Surrogate-model predictions

Task: estimate the ML-HSE06 result for Al-site B complexed with the Mn interstitial in 2H-AlN (remark: shallow levels aren't counted).
Answer: double donor level (2+/+) above Ev 2.02 eV